Rough figures, taken from calculations and perturbed at random

Q: What does approximate r2SCAN give for the -1 state of interstitially diffusing As in rock-salt MgO?
A: The kinetic barrier to long-range diffusion (in all three dimensions) is 1.14 eV.